Estimated by a model fitted to DFT

* MoO2(−101) (tugarinovite structure)/AgMg(110) interface: surrogate r2SCAN+rVV10 (remark: this method has passed no lab check, and failed one on pairs that react) work of separation 1.76 J/m²
* cubic Lu2Ti2O7(100) with a monoclinic NbSb2(20-1) overlayer: surrogate r2SCAN+rVV10 (remark: this method failed a lab check: work of separation) work of separation 0.81 J/m²
* orthorhombic Y3Ge4(001) with a tetragonal TiAl3(112) overlayer: surrogate r2SCAN+rVV10 work of separation 2.1 J/m²
* wurtz-stannite AgCd2GaS4(100) with a FeSi-type PdGa(100) overlayer: surrogate r2SCAN+rVV10 (remark: this method failed a lab check: work of separation) work of separation 1.25 J/m²
* tetragonal CuAu(110) with a face-centered cubic Rh(110) overlayer: surrogate r2SCAN+rVV10 work of separation 3.68 J/m²
* cubic ScSb(100) with an orthorhombic Ru5Si3(010) overlayer: surrogate r2SCAN+rVV10 work of separation 2.26 J/m²
* Nb2C(01−12) (anti-CdI2 structure)/Cu3Au(111) interface: surrogate r2SCAN+rVV10 (remark: this method has passed no lab check, and failed one on pairs that react) work of separation 3.14 J/m²
* rhombohedral NaRhO2(10-14) with a cubic PbS(100) overlayer: surrogate r2SCAN+rVV10 work of separation 1.01 J/m²
* WC-type ZrTe(11-20) with a cubic Pd3Sn(100) overlayer: surrogate r2SCAN+rVV10 work of separation 2.76 J/m²
* cubic InAs(100) with a B35 CoSn(0001) overlayer: surrogate r2SCAN+rVV10 (remark: this method failed a lab check: work of separation) work of separation 2.43 J/m²
* P4/nmm TaMoN(001) on Pnma NaMgF3(101): surrogate r2SCAN+rVV10 (remark: this method failed a lab check: work of separation) work of separation 0.78 J/m²
* P21/c TaON(100) on P21/c La2SiO5(100): surrogate r2SCAN+rVV10 work of separation 1.43 J/m²